Learned estimates of DFT results for possibly hypothetical materials.

ML-DFT-r2SCAN run on MgHf6Au (I4/m) finished: minimum unscreened plasma energy over polarizations = 2.5 eV
ML-DFT-r2SCAN run on HfRhIrNi (Pmmm) finished: minimum unscreened plasma energy over polarizations = 4.6 eV